Predictions of a model fitted to DFT (not first-principles results)

According to ML-DFT (r2SCAN), a film of ScPd₃ on H-terminated diamond (111) has a specific interfacial energy of 0.3 J/m^2. According to ML-DFT (r2SCAN), Mg₄TeS₃ (space group Pm3̄m) has a r2SCAN electronic dielectric constant of 5.9.